Estimated by a model fitted to DFT

ML-estimated HSE06 gives the C_O-Se_O pair in polar orthorhombic HfO2 (remark: shallow levels aren't counted) an energy of the +4/+2 transition above the valence band top of 2.65 eV.

ML-predicted r2SCAN gives vacancy-assisted Zr on B sites (with V_B) in the +1 charge state in BAs [F-43m] (zinc-blende) a migration enthalpy of 4.11 eV.